Surrogate-model predictions for possibly hypothetical materials (not calculations):

We ran ML-HSE06+SOC on the AlAs–Si1−xGex (x = 0.0625) heterointerface (substrate: GaAs(110)) (remark: this method failed a lab check) and found that its electron barrier from the first layer into the second is -0.4 eV.